Predictions of a model fitted to DFT for possibly hypothetical materials (not simulated directly):

We ran ML-r2SCAN+rVV10 on Na5YO4 in Pmmn and found that its bulk modulus is 54 GPa. When Al4 As4 Ge1 S1 in #8 is calculated with ML-r2SCAN, the bulk modulus is 67 GPa.